Estimates for ideal, clean interfaces

hexagonal LaGa2(0001)/cubic SrPd2(111) junction
functional: ML-r2SCAN+rVV10
work of separation: 2.1 J/m²